# Approximate values from a learned model for real and hypothetical materials (not first-principles results)

| compound | functional | remark | work of interfacial separation per unit area [J/m^2] |
|---|---|---|---|
| interface between La(001) and LaOCl(001) | ML-r2SCAN+rVV10 | this method failed a lab check | 0.7 |
| interface between CoAl(110) and YAlO$_3$(100) | ML-r2SCAN+rVV10 | this method failed a lab check | 1.5 |
| interface between TiN(001) and α-silicon nitride-structured Si$_3$N$_4$(10$\bar{1}$0) | ML-r2SCAN+rVV10 | this method failed a lab check | 2.0 |
| interface between Cu(001) and MgAl$_2$O$_4$(001) | ML-r2SCAN+rVV10 | this method failed a lab check | 0.8 |
| interface between NiAl(110) and Al$_2$SiO$_5$(101) | ML-r2SCAN+rVV10 | this method failed a lab check | 0.7 |
| interface between Ta(110) and W$_2$C(111) | ML-r2SCAN+rVV10 | this method failed a lab check | 4.6 |
| interface between Ir(111) and C-terminated Ti$_3$AlC(001) | ML-r2SCAN+rVV10 | this method failed a lab check | 4.9 |
| W(110) on Sr-ended SrVO3(001) (cubic perovskite structure) | ML-r2SCAN+rVV10 | this method failed a lab check | 1.4 |
| interface between NiAl(110) and Bi$_2$O$_3$(010) | ML-r2SCAN+rVV10 | this method failed a lab check | 0.9 |
| interface between CuZn(110) and α-cristobalite-structured SiO$_2$(001) | ML-r2SCAN+rVV10 | this method failed a lab check | 1.6 |
| Ir(111) on SiC(110) (zinc blende structure) | ML-r2SCAN+rVV10 | this method failed a lab check | 4.0 |
| interface between Cu(111) and Ti$_2$N(111) | ML-r2SCAN+rVV10 | this method failed a lab check | 2.8 |
| interface between Co(0001) and MoN-terminated MoN(11$\bar{2}$0) | ML-r2SCAN+rVV10 | this method failed a lab check | 3.6 |
| interface between W(110) and SrO-terminated SrTiO$_3$(001) | ML-r2SCAN+rVV10 | this method failed a lab check | 1.2 |
| interface between Al(111) and LiNbO$_3$(11$\bar{2}$0) | ML-r2SCAN+rVV10 | this method failed a lab check | 1.2 |
| Ru(0001) on Al-ended Ti3AlC2(0001) (312 MAX structure) | ML-r2SCAN+rVV10 | this method failed a lab check | 4.6 |
| interface between CuPd(110) and SnO2-terminated BaSnO$_3$(001) | ML-r2SCAN+rVV10 | this method failed a lab check | 1.7 |
| interface between CoAl(110) and HfGeO$_4$(112) | ML-r2SCAN+rVV10 | this method failed a lab check | 2.0 |
| interface between CoAl(110) and Sr-terminated SrHfO$_3$(010) | ML-r2SCAN+rVV10 | this method failed a lab check | 1.0 |
| interface between Pb(001) and TiAl-terminated Ti$_3$AlC(001) | ML-r2SCAN+rVV10 | this method failed a lab check | 1.5 |
| interface between Co(0001) and RhSi(110) | ML-r2SCAN+rVV10 | this method failed a lab check | 3.5 |
| interface between TiAl(101) and KCl(001) | ML-r2SCAN+rVV10 | this method failed a lab check | 0.4 |
| TiAl(101) on ZnAl2O4(001) (spinel structure) | ML-r2SCAN+rVV10 | this method failed a lab check | 1.3 |
| Au(001) on ThO2(111) (fluorite structure) | ML-r2SCAN+rVV10 | this method failed a lab check | 0.8 |
| interface between Pd(111) and Ta$_2$B(101) | ML-r2SCAN+rVV10 | this method failed a lab check | 5.0 |
| Sb(0001) on RuO2(100) (rutile structure) | ML-r2SCAN+rVV10 | this method failed a lab check | 0.8 |
| interface between K(110) and NaTaO$_3$(001) | ML-r2SCAN+rVV10 | this method failed a lab check | 0.7 |
| TiN(001) on Sr-ended SrSnO3(010) (orthorhombic perovskite structure) | ML-r2SCAN+rVV10 | this method failed a lab check | 0.9 |
| K(110) on Li2O(110) (antifluorite structure) | ML-r2SCAN+rVV10 | this method failed a lab check | 0.3 |
| Be(0001) on PbWO4(101) (scheelite structure) | ML-r2SCAN+rVV10 | this method failed a lab check | 0.5 |
| interface between Co(0001) and C54-structured TiSi$_2$(001) | ML-r2SCAN+rVV10 | this method failed a lab check | 4.1 |
| interface between Ca(111) and RhSi(001) | ML-r2SCAN+rVV10 | this method failed a lab check | 2.5 |